Estimated by a model fitted to DFT

zinc-blende GaAs [F-43m], substitutional yttrium on the gallium sublattice beside a Si_Ga substitution; surrogate HSE06; stabilization energy of the pair in Si_Ga(+1) + Y_Ga(0) → Si_Ga–Y_Ga(+1): 0.08 eV
α-quartz SiO2, Al_Si substitutional defect immediately neighbouring K substituting for Si; estimated HSE06; association energy for Al_Si(-1) + K_Si(-1) → Al_Si–K_Si(-2): 0.39 eV
Hf0.5Zr0.5O2 in hafnia's polar orthorhombic form, with Hf and Zr in alternate (001) planes, Y in place of one Hf atom next to a Cu interstitial; ML-HSE06 (remark: shallow levels aren't counted); E(+2/+1) − E_VBM: 0.67 eV
TiN [Fm-3m], Pd migration by the vacancy mechanism, rock-salt, on N's site, paired with a vacancy of N; ML-predicted r2SCAN; migration energy: 3.51 eV
wurtzite AlN, Ti on Al's site next to interstitial Na; ML-estimated HSE06 (remark: shallow levels aren't counted); ε(0/-1) referenced to the valence band edge: 5.52 eV
zinc-blende ZnTe, one P atom in place of a host Te atom directly beside a single Cr interstitial; ML-predicted HSE06 (remark: shallow levels aren't counted); position of the 0/-1 level above the VBM: 1.33 eV
alpha-quartz GeO2, F-on-O substitution with Se substituting for O as its nearest neighbour; ML-estimated HSE06 (remark: shallow levels aren't counted); charge transition level (+3/+2) below the conduction band minimum: 5.07 eV
monoclinic ZrO2, Sb on the Zr sublattice paired with substitutional Nb on the Zr site at nearest-neighbour distance; estimated HSE06 (remark: shallow levels aren't counted); ε(-1/-2) above the valence band maximum: 4.61 eV
4H-SiC, Sb-on-Si substitution adjacent to a vanadium-on-Si substitution; estimated DFT-HSE06; binding energy (positive if they attract) (Sb_Si(+1) + vanadium_Si(-1) → Sb_Si–vanadium_Si(0)): 0.51 eV
β-Ga2O3, F replacing an O atom next to a Ga interstitial; surrogate HSE06 (remark: shallow levels aren't counted); (+2/0) level measured from the valence band maximum: 3.97 eV
bixbyite Y2O3, interstitial Hf atom carrying total charge +2; ML-HSE06; migration energy: 1.94 eV
ceria (CeO2), B on the Ce sublattice and substitutional Na on the Ce site on neighbouring sites; surrogate HSE06; binding energy for B_Ce(+1) + Na_Ce(0) → B_Ce–Na_Ce(+1): 1.29 eV